Rough figures, taken from calculations and perturbed at random.

Result for B in place of Al or In at the interface of In0.5Al0.5As on InP(001) (0.72×10¹⁴ per cm²), approximate DFT (r2SCAN) level, segregation energy (from the interior of InP): -0.10 eV.
The predicted segregation energy (from the interior of Si) for B in place of Ge or Si at the interface of Si0.5Ge0.5 on Si(111) (1.95×10¹⁴ per cm²) (remark: the alloy is an ordered stand-in), using approximate hybrid DFT (HSE06), is -0.3 eV.
For the segregation energy (from the interior of Si) for Sb substituting for Ge or Si at the Si<sub>0.5</sub>Ge<sub>0.5</sub>/Si(001) heterointerface (0.84×10¹⁴ cm⁻²) (remark: the alloy is an ordered stand-in), the approximate DFT (r2SCAN) value is about 0.00 eV.
According to approximate hybrid DFT (HSE06), the segregation energy (from the interior of In0.5Al0.5As) for Fe replacing Al, Ga or In at the interface of In<sub>0.5</sub>Al<sub>0.5</sub>As grown on (001) In<sub>0.5</sub>Ga<sub>0.5</sub>As (1.44×10¹⁴ cm⁻²) equals about -0.05 eV.
Question: For Sn replacing Al or In at the interface of In<sub>0.5</sub>Al<sub>0.5</sub>As grown on InP(001) (1.43×10¹⁴ cm⁻²), what is the segregation energy (from the interior of In0.5Al0.5As) in approximate DFT (r2SCAN)? Answer: about -0.02 eV.
Estimated segregation energy (from the interior of Si0.5Ge0.5) for Ga substituting for Ge or Si at the Si<sub>0.5</sub>Ge<sub>0.5</sub>/Si(110) heterointerface (0.6×10¹⁴ cm⁻²) (remark: the alloy is an ordered stand-in) (approximate DFT (r2SCAN)): 0.1 eV.
In the case of substitutional In on Ge or Si sites at the Ge/Si(110) interface (1.59×10¹⁴ cm⁻²), the segregation energy (from the interior of Si) from approximate DFT (r2SCAN) is about -0.4 eV.
In the approximate DFT (r2SCAN) description of O replacing As at the interface between Al<sub>0.25</sub>Ga<sub>0.75</sub>As and the GaAs(001) substrate (1.56×10¹⁴ cm⁻²), the segregation energy (from the interior of Al0.25Ga0.75As) is -0.01 eV.
For the segregation energy (from the interior of Si) for Sb substituting for Si at the interface between GaP and the Si(001) substrate (0.84×10¹⁴ cm⁻²), the approximate DFT (r2SCAN) value is 0.1 eV.
When Al substituting for Ge or Si at the interface of Ge grown on Si<sub>0.25</sub>Ge<sub>0.75</sub>(001) (1.59×10¹⁴ cm⁻²) (remark: the alloy is an ordered stand-in) is treated with approximate hybrid DFT (HSE06), the segregation energy (from the interior of Ge) is about -0.01 eV.
Evaluating the segregation energy (from the interior of GaAs) for Sb in place of As at the interface of AlAs on GaAs(001) (1.56×10¹⁴ per cm²) with approximate hybrid DFT (HSE06) gives 0.03 eV.
The approximate hybrid DFT (HSE06) functional places the segregation energy (from the interior of Si) for Be in place of Ge or Si at the interface of Si0.5Ge0.5 on Si(001) (1.69×10¹⁴ per cm²) (remark: the alloy is an ordered stand-in) at about -0.57 eV.
If you need the segregation energy (from the interior of Si) for Sb substituting for Ge or Si at the Si<sub>0.5</sub>Ge<sub>0.5</sub>/Si(111) heterointerface (1.95×10¹⁴ cm⁻²) (remark: the alloy is an ordered stand-in), approximate DFT (r2SCAN) gives 0.00 eV.
System: S_Ge or S_Si at the Si<sub>0.5</sub>Ge<sub>0.5</sub>/Ge(001) heterointerface (0.78×10¹⁴ cm⁻²) (remark: the alloy is an ordered stand-in); functional: approximate DFT (r2SCAN); segregation energy (from the interior of Ge): -0.2 eV.
Evaluating the segregation energy (from the interior of Ge) for Si substituting for Ge at the interface between GaAs and the Ge(110) substrate (1.46×10¹⁴ cm⁻²) with approximate DFT (r2SCAN) gives 0.0 eV.
Applied to Sb substituting for Ge or Si at the Si<sub>0.5</sub>Ge<sub>0.5</sub>/Si(111) heterointerface (1.95×10¹⁴ cm⁻²) (remark: the alloy is an ordered stand-in), approximate DFT (r2SCAN) gives the segregation energy (from the interior of Si0.5Ge0.5) as 0.0 eV.
With approximate hybrid DFT (HSE06), the segregation energy (from the interior of Al0.25Ga0.75N) for Cd in place of Al or Ga at the interface of Al0.25Ga0.75N on GaN(0001) (2.85×10¹⁴ per cm²) is 0.02 eV.
